About these data: all values are estimated by a machine-learned model of the named method and are neither calculated nor measured. Some random noise has been added.

The entry for IrO$_2$(110) coated with Au(001), with S at a dose of 8.8e14 cm^-2 at the boundary (remark: not checked against measurements) records the estimated r²SCAN relaxed work of separation as 0.7 J/m2.
Estimated HSE puts the E_b (neutral defects, positive means attraction) for the Ru_Ge–Zrᵢ complex in germanium at 2.3 eV.
For In(101) in contact with Mo$_2$C(111) across an interface containing 1.2e15 S atoms per square centimetre (remark: not checked against measurements), the estimated r²SCAN work of separation after relaxation is 1.3 J/m2.
Evaluating the segregation energy per dopant atom for a substitutional C atom located at the Ge(100)/Pt boundary (remark: an idealized interface) with estimated r²SCAN gives -1.1 eV.
Using estimated r²SCAN, we find that the separation energy per unit area (after relaxation, impurity kept on the side that minimizes the energy) for Pb(001) deposited over H at a coverage of 0.56 ML on NiSi(111) (remark: not checked against measurements) is about 0.7 J/m2.
As for Co(0001) on baddeleyite-structured HfO$_2$(111) with O at an areal density of 4.1 nm^-2 trapped beneath the film (remark: not checked against measurements), the film-substrate work of separation (including relaxation, with the impurity remaining on the surface where it is more stable) with estimated r²SCAN comes out at about 1.2 J/m2.
Going by estimated r²SCAN, the dopant segregation energy (positive if the dopant prefers the semiconductor interior to every interface site) for substitutional C at the interface that Si(100) forms with a-Ga$_{0.7}$La$_{0.3}$O$_{1.5}$ (remark: an idealized interface; a learned potential made the glass) should be -0.82 eV.
Evaluating the work of separation after relaxation for the Ir(111)-on-Al-terminated Ti$_3$AlC$_2$(0001) interface carrying S at a dose of 7.0e14 cm^-2 (remark: not checked against measurements) with estimated r²SCAN gives 0.6 J/m2.
Result for the As-Au pair (As_Ge–Au_Ge) in Ge, estimated HSE level, complex binding energy (> 0 is attractive) for neutral defects: 1.4 eV.
We report the estimated HSE complex binding energy (isolated defects minus complex) for neutral pair from neutral constituents for Ga substituting for Ge adjacent to S substituting for Si in zinc-blende Si₀.₅Ge₀.₅ (ordered alloy structure) as 2.2 eV.
